Compound  Space group  Functional  Remark  Highest Γ-point phonon frequency [cm^-1]
BiGa2O5  R3  ML-r²SCAN+rVV10  without LO-TO splitting  688
actinium chloride  P6$_3$/m, no. 176  ML-r²SCAN+rVV10  without LO-TO splitting  237
La$_2$NiTiO$_6$  I4/mcm, no. 140  ML-r²SCAN+U  without LO-TO splitting  754
SrCdTi2O6  I4mm  ML-r²SCANh  without LO-TO splitting  831
Na$_3$AlB$_4$O$_9$  P2$_1$/m, no. 11  ML-DFT (r2SCAN)  without LO-TO splitting  1480
Hf4Se3SO4  P4/nmm  ML-DFT (r2SCAN)  without LO-TO splitting  613
Cu2P2S6  C2/m  ML-r²SCAN+rVV10  without LO-TO splitting  589
Ca(O$_2$)Ga  C222$_1$, no. 20  ML-DFT (r2SCAN)  without LO-TO splitting  704
Li$_3$Fe(BO$_3$)$_2$  P2$_1$/c, no. 14  ML-r²SCAN+U  without LO-TO splitting  1370
NaCaHgFeSi$_4$O$_{12}$  C2, no. 5  ML-r²SCAN+U  without LO-TO splitting  1073
Ba$_2$PdThO$_6$  Fm$\bar{3}$m, no. 225  ML-DFT (r2SCAN)  without LO-TO splitting  741
Li$_2$Nb$_3$InO$_{11}$  P$\bar{6}$2m, no. 189  ML-r²SCAN0  without LO-TO splitting  992
CaGa$_3$AlHfN$_6$  P1, no. 1  ML-DFT (PBEsol)  without LO-TO splitting  750
InGeSiAs  Pmn21  ML-r²SCAN+rVV10  without LO-TO splitting  399
Ti$_2$SnMo(PO$_4$)$_6$  R3, no. 146  ML-r²SCAN+U  without LO-TO splitting  1272
Li3SbO4  R-3  ML-DFT (r2SCAN)  without LO-TO splitting  717
Li$_2$Te$_5$  I4/m, no. 87  ML-r²SCAN+rVV10  without LO-TO splitting  240
K$_2$GeSe$_2$S  C2/m, no. 12  ML-r²SCAN+rVV10  without LO-TO splitting  398
ZrCoSi  P$\bar{6}$2m, no. 189  ML-DFT (r2SCAN)  without LO-TO splitting  381
ZnSrO2  Pna21  ML-HSEsol  without LO-TO splitting  599
BaTl2Ti3O10  P2/c  ML-DFT (r2SCAN)  without LO-TO splitting  812
Li$_3$MoN$_3$  C2/c, no. 15  ML-DFT (r2SCAN)  without LO-TO splitting  951
K$_2$AgGdCl$_6$  Fm$\bar{3}$m, no. 225  ML-r²SCAN+rVV10  without LO-TO splitting  301
Rb2SeO4  Pnma  ML-DFT (r2SCAN)  without LO-TO splitting  891
Sb(MoO4)Cl  P3m1  ML-DFT (r2SCAN)  without LO-TO splitting  942
NaBrO4  I41/a  ML-hybrid DFT (HSE06)  without LO-TO splitting  935
Cd$_2$ZrSnO$_6$  Fm$\bar{3}$m, no. 225  ML-DFT (r2SCAN)  without LO-TO splitting  789
Na$_2$Y$_2$NpS$_6$  C2/m, no. 12  ML-r²SCAN+rVV10  without LO-TO splitting  300
Zr$_6$Pd$_7$Pt$_{16}$  Fm$\bar{3}$m, no. 225  ML-DFT (r2SCAN)  without LO-TO splitting  240
InLa$_2$N$_3$  R$\bar{3}$m, no. 166  ML-r²SCANh  without LO-TO splitting  590
GaFeRe$_2$O$_{10}$  P6$_3$mc, no. 186  ML-B3LYP  without LO-TO splitting  1061
CaNp$_2$Tl$_6$CdPt$_2$O$_{18}$  P$\bar{1}$, no. 2  ML-DFT (r2SCAN)  without LO-TO splitting  717